{"compound": "cubic MgAg (100) contact to orthorhombic scandium(III) sulfide (001)", "method": "ML-r2SCAN+rVV10 with HSE06 band edges", "remark": "this method failed a lab check", "Ec − EF at the interface [eV]": 0.2}